These notes report only estimates from a machine-learned model of what the named methods would give, not calculations or measurements. Some random noise has been added.

As for a defect pair in In0.5Ga0.5As, with In and Ga in alternate (001) planes (the real alloy is mostly random) with an interstitial Ni atom next to an interstitial Pt atom, the binding energy (separated minus paired, all defects neutral) with ML-HSE06 comes out at 0.8 eV.
We report the ML-HSE06 pair stabilization energy (energy saved by combining two neutral defects into a neutral complex) for substitutional Cl on the N site and Au occupying one B site on neighbouring sites in cubic BN as 3.6 eV.
For the nearest-neighbour pair of In on the Ga sublattice and Sc substituting for Ga in wurtzite GaN, the association energy (energy released on pairing, with all species neutral) expected from ML-HSE06 is 1.26 eV.
Applied to an interstitial vanadium atom adjacent to substitutional Sr in C, ML-HSE06 gives the binding energy (cost of moving the two defects far apart, all species neutral) as 7.25 eV.
